# A fitted model's guesses for materials that may not exist (not calculations)

* monoclinic P2S15 (C2/c), P-on-S antisite (P_S): ML-r²SCAN+rVV10, against HSE06's band edges energy separation between the deepest defect level and the nearest band edge 1.17 eV
* Al4SnO7 (Pmn21), interstitial H: ML-r²SCAN, against HSE06's band edges energy separation between the deepest defect level and the nearest band edge 1.55 eV
* Mg2Ni3O8 (C2/m), Ru on Ni's site: ML-r²SCAN, against HSE06's band edges energy separation between the deepest defect level and the nearest band edge 0.95 eV
* monoclinic Pb3TiO5 (P2_1), interstitial H atom (H_i): ML-r²SCAN, against HSE06's band edges energy separation between the deepest defect level and the nearest band edge 0.87 eV
* Zn2SiO4 (R-3), V on Si's site: ML-r²SCAN, against HSE06's band edges energy separation between the deepest defect level and the nearest band edge 1.65 eV
* orthorhombic Y2O3 (Pbcn), O-site P (P_O): ML-r²SCAN, against HSE06's band edges energy separation between the deepest defect level and the nearest band edge 2.64 eV
* monoclinic BaFeSn2N4 (P2), N-site C (C_N): ML-r²SCAN+rVV10, against HSE06's band edges energy separation between the deepest defect level and the nearest band edge 0.52 eV
* cubic Ga7AlP8 (F-43m), Ga-site Si (Si_Ga): ML-r²SCAN, against HSE06's band edges energy separation between the deepest defect level and the nearest band edge 0.231 eV
* monoclinic Mg2Sn2As3P (C2), As-site Ga (Ga_As): ML-r²SCAN+rVV10, against HSE06's band edges energy separation between the deepest defect level and the nearest band edge 0.60 eV
* tetragonal Ag2MgGeSe4 (I-4), Ge-site B (B_Ge): ML-r²SCAN+rVV10, against HSE06's band edges energy separation between the deepest defect level and the nearest band edge 0.269 eV
* orthorhombic AgGaTeSe (I2_12_12_1), interstitial F atom (F_i): ML-r²SCAN+rVV10, against HSE06's band edges energy separation between the deepest defect level and the nearest band edge 0.256 eV
* cubic CaY2O4 (Fd-3m), interstitial H atom (H_i): ML-r²SCAN, against HSE06's band edges energy separation between the deepest defect level and the nearest band edge 1.89 eV
* rhombohedral LiScS2 (R-3m), S-site P (P_S): ML-r²SCAN+rVV10, against HSE06's band edges energy separation between the deepest defect level and the nearest band edge 0.84 eV
* trigonal KLa2AuO4 (P-3m1), interstitial Zn atom (Zn_i): ML-r²SCAN, against HSE06's band edges energy separation between the deepest defect level and the nearest band edge 1.51 eV
* cubic MgCd3S4 (P-43m), S-site Sn (Sn_S): ML-r²SCAN+rVV10, against HSE06's band edges energy separation between the deepest defect level and the nearest band edge 1.19 eV
* Bi3Ac5O12 (Ia-3d), interstitial B: ML-r²SCAN, against HSE06's band edges energy separation between the deepest defect level and the nearest band edge 1.39 eV